Surrogate-model predictions

| Compound | Space group | System | Functional | Remark | Result |
|---|---|---|---|---|---|
| 2H-WS2 | P63/mmc | Sn on W's site next to interstitial Na | surrogate hybrid DFT (HSE06) | - | complex binding energy (Sn<sub>W</sub><sup>2-</sup> + Na<sub>i</sub><sup>+</sup> -> (Sn<sub>W</sub>–Na<sub>i</sub>)<sup>-</sup>, energy released on pairing) 0.99 eV |
| 4H-SiC | P63mc | Ga on C's site next to a vacancy of Si | ML-estimated hybrid DFT (HSE06) | - | complex binding energy (neutral defects, energy released on pairing) 3.53 eV |
| BN (boron nitride) | F-43m, No. 216 | F interstitial next to In at the B position | ML-predicted hybrid DFT (HSE06) | - | complex binding energy (neutral defects, energy released on pairing) 0.83 eV |
| rutile (titanium(IV) oxide) | - | Sc at the Ti position next to P at the O position | ML-hybrid DFT (HSE06) | shallow levels aren't counted | trap level E<sub>t</sub> − E<sub>v</sub> (6+/4+) 1.41 eV |
| alpha-quartz silicon(IV) oxide | P3<sub>2</sub>21, No. 154 | Sn at the Si position next to Li at the Si position | ML-predicted hybrid DFT (HSE06) | - | complex binding energy (neutral defects, energy released on pairing) 1.13 eV |
| ordered Hf<sub>0.5</sub>Zr<sub>0.5</sub>O<sub>2</sub> | Pc, No. 7 | Be interstitial next to Si at the O position, ordered mixed crystal | surrogate hybrid DFT (HSE06) | - | complex binding energy (Si<sub>O</sub><sup>4+</sup> + Be<sub>i</sub><sup>2+</sup> -> (Si<sub>O</sub>–Be<sub>i</sub>)<sup>6+</sup>, energy released on pairing) -0.62 eV |
| monoclinic hafnium(IV) oxide | - | Cr interstitial next to S at the O position | surrogate hybrid DFT (HSE06) | shallow levels aren't counted | trap level E<sub>t</sub> − E<sub>v</sub> (7+/5+) 0.89 eV |
| ZnO (zinc monoxide) | - | C at the Zn position next to C at the Zn position | ML-hybrid DFT (HSE06) | shallow levels aren't counted | trap level E<sub>t</sub> − E<sub>v</sub> (4+/2+) 1.1 eV |